Q: What does ML-DFT-HSE06 give for a (010) slab of Co₁₀Ge₃TeMoO₂₂ [C2/c, no. 15] (from the bulk band edges)?
A: The ionization potential is 6.5 eV.

Task: estimate the ML-DFT-r2SCAN result for LiSbO3 [Pmmm] (at 300 K).
Answer: isotope-pure lattice thermal conductivity (LTC) 10 W/m-K

Task: estimate the ML-DFT-r2SCAN result for HfAg₄Pt [Cmmm, no. 65].
Answer: rigidity modulus 45 GPa

Q: What does ML-DFT-r2SCAN give for (Ta₀.₆P₀.₄)₂O₅ glass (remark: a learned potential made the glass)?
A: The static relative permittivity is 12.

Task: estimate the ML-r²SCAN+rVV10 with HSE06 band edges result for yttrium disilicide (10-10) [P6/mmm] on top of yttrium oxide (110) [Ia-3] (remark: this method failed a lab check).
Answer: φBn 1.5 eV

Q: What does ML-r²SCAN with HSE06's shift give for Hf-Nb-Al-O glass (cation ratio Hf:Nb:Al = 70:20:10) (remark: a learned potential made the glass; this method failed a lab check)?
A: The predicted optical band gap (Tauc) is 4.4 eV.

Task: estimate the ML-DFT-r2SCAN result for Rh with Mo in solid solution (900 K).
Answer: Gibbs energy of GB segregation -0.2 eV

Q: What does an ML model of a dielectric-dependent hybrid with spin–orbit coupling give for the β-Ga₁.₂₅Al₀.₇₅O₃–β-Ga₀.₅Al₁.₅O₃ heterointerface, (001) orientation, at the in-plane lattice constant of β-In₀.₂₅Ga₁.₇₅O₃ (remark: this method failed a lab check)?
A: The conduction-band offset (β-Al₁.₅Ga₀.₅O₃ minus β-Al₀.₇₅Ga₁.₂₅O₃) is 0.6 eV.

Q: What does ML-DFT-r2SCAN give for Sr₂DyReO₆ [Fm-3m, no. 225]?
A: The ΔEf is -2.9 eV/atom.

Q: What does ML-DFT-r2SCAN give for amorphous Al71B22Ti7 oxide (remark: a learned potential made the glass)?
A: The static relative permittivity is 8.

Q: What does ML-r²SCAN+rVV10 give for Fddd TiSi2(111) on I-42d CdGeAs2(100) (remark: this method failed a lab check)?
A: The work of separation per unit area is 1.3 J/m^2.

Task: estimate the ML-r²SCAN+rVV10 result for nickel antimonide (10-10) [P6₃/mmc] covered by barium titanate (11-20) [R3m] (remark: this method failed a lab check).
Answer: work of separation per unit area 0.6 J/m^2

Task: estimate the ML-HSE06 with spin–orbit coupling result for the Sn₀.₀₉₃₇₅Si₀.₉₀₆₂₅–Ge₀.₂₁₈₇₅Si₀.₇₈₁₂₅ heterointerface, (001) orientation, at the in-plane lattice constant of Si₀.₅Ge₀.₅ (remark: this method failed a lab check).
Answer: conduction-band offset (Si₀.₇₈₁₂₅Ge₀.₂₁₈₇₅ minus Si₀.₉₀₆₂₅Sn₀.₀₉₃₇₅) 0.0 eV

Q: What does ML-r²SCAN+rVV10 give for Na₆CdTe₃S₄O₁₉ [P2₁/c, no. 14]?
A: The bulk modulus B is 39 GPa.

Task: estimate the ML-r²SCAN with HSE06 band edges result for TaPd2 on AlGaSb2(001) (remark: this method failed a lab check).
Answer: φBn 0.5 eV

Q: What does ML-DFT-r2SCAN give for crystalline Ti3Hf on amorphous HfO2 with 4.5 O/nm² between them (remark: a learned potential made the glass; this method failed a lab check)?
A: The effective work function (EWF) is 3.6 eV.